Estimates, from a fitted model

# ML-estimated volume per atom [Å³]; ML-estimated fusion temperature [K]
barium rhenium gallium oxide (Ba5Re2Ga2O15) 13.8, 1700
cobalt gold fluoride (CoAuF6) 13.3, 660
MgMn2B2O6 10.0, 1600
Ge2B2S5 19.9, 760
NaAgFe2F8 12.9, 910
tin nickel oxide (SnNiO2) 13.9, 1400
MgSe2O5 13.5, 920
GdGeBiSe5 26, 1200
LaAgPb intermetallic 27, 1400
gallium silver iodide (GaAgI4) 39, 590
BaGa2As2H2O10 [C2/m] 12.0, 1200
Ge0.3P0.7 18.6, 940
yttrium titanium fluoride (YTi2F8) 15.0, 1400
monoclinic Mn5S4Cl2O12 [No. 14] 14.9, 1100
CaHo6P4O20 [P-1] 12.0, 1900
Ag6Bi4Cl14Pd3Te5 26, 690
K2MgTi20B4N4 14.7, 1900
CsFeHSeO5 15.1, 860
Ge2SeF14 14.2, 300
Dy3Co29Si4Cu10 12.4, 1400
RbLiTiF6 14.4, 810
Tb3B7Mo 12.0, 2500
LaFe2 intermetallic 18.4, 1300
sodium orthothiosilicate (Na4SiS4) 22, 1100
KCs2MnFe6N6 16.4, 1400
CsY2SbO6 15.8, 2100
holmium gallium oxide (HoGaO3) 11.6, 2100
Li9CsDy3H4O3 14.4, 1000
SrAlH4O2F5 10.0, 740
As10H8Br3InN2 19.8, 590
BaB9AgS15 20, 910
Ca4PrCr3O10 12.2, 2200